Machine-learning estimates, not calculations

crystal	functional	remark	work of separation [J/m²]
film of Pt3Te4(0001) (R-3m) on ThSe(100) (Fm-3m)	ML-predicted r2SCAN+rVV10	-	1.17
film of ZrO2(111) (Fm-3m) on Al2O3(0001) (R-3c)	ML-predicted r2SCAN+rVV10	-	1.15
film of Ra(110) (Im-3m) on Hf(10-10) (P63/mmc)	ML-predicted r2SCAN+rVV10	-	1.51
film of Sb(0001) (R-3m) on Li3N(11-20) (P6/mmm)	ML-predicted r2SCAN+rVV10	this method failed a lab check: work of separation	0.82
film of Zn2V2O7(110) (C2/m) on LaNbO4(22-1) (C2/c)	ML-predicted r2SCAN+rVV10	-	1.65
P63/mcm Zr5Al3C(10-10) on Pm-3m Ti3AlN(110)	ML-predicted r2SCAN+rVV10	-	3.58
film of TiAlN2(110) (P4/mmm) [rock salt (100)] on VB(001) (Cmcm)	ML-predicted r2SCAN+rVV10	-	3.05
Fd-3m MgCu2(100) on Pnma Sr2Si(100)	ML-predicted r2SCAN+rVV10	this method failed a lab check: work of separation	1.82
I-4 ZnAl2Te4(100) on Pm-3m UO3(110)	ML-predicted r2SCAN+rVV10	-	0.76
film of V(110) (Im-3m) on BaSe3(100) (P-421m)	ML-predicted r2SCAN+rVV10	this method failed a lab check: work of separation	3.59
film of Ra(110) (Im-3m) on AlGaN2(010) (Pmc21) [wurtzite (10-10)]	ML-predicted r2SCAN+rVV10	this method failed a lab check: work of separation	1.42
Cu(001) on SrSnO3(001) (orthorhombic perovskite structure)	ML-predicted r2SCAN+rVV10	this method failed a lab check: a work of adhesion's change between two substrates	1.6
film of MgWO4(010) (P2/c) on BaSe(100) (Fm-3m)	ML-predicted r2SCAN+rVV10	-	0.85
film of Nb2B3(010) (Cmcm) on Fe3Si(111) (Fm-3m)	ML-predicted r2SCAN+rVV10	-	5.12
film of WSi2(001) (I4/mmm) on K2O(110) (Fm-3m)	ML-predicted r2SCAN+rVV10	this method failed a lab check: work of separation	2
film of Nb3Sn(110) (Pm-3n) on HfIr3(110) (Pm-3m)	ML-predicted r2SCAN+rVV10	-	6.37
La(111) deposited on Li-terminated LiAlO2(101)	ML-predicted r2SCAN+rVV10	this method failed a lab check: a work of adhesion's change between two substrates	0.89
film of NbB(010) (Cmcm) on Cr2AlC(0001) (P63/mmc)	ML-predicted r2SCAN+rVV10	-	4.94
F-43m ErAuSn(110) on F-43m ScPtSb(110)	ML-predicted r2SCAN+rVV10	-	3.09
film of LaRh(010) (Cmcm) on SrNb2O6(011) (P21/c)	ML-predicted r2SCAN+rVV10	this method failed a lab check: work of separation	1.18
film of Mo5Ge3(101) (I4/mcm) on CuAl2(211) (I4/mcm)	ML-predicted r2SCAN+rVV10	-	3.13
film of CuS2(110) (Pa-3) on Pd(110) (Fm-3m)	ML-predicted r2SCAN+rVV10	-	2.76
P-31m Ta2N(10-10) on Pm-3m SmRh(110)	ML-predicted r2SCAN+rVV10	-	3.35
film of Co(0001) (P63/mmc) on TiRu(100) (Pm-3m)	ML-predicted r2SCAN+rVV10	-	4.76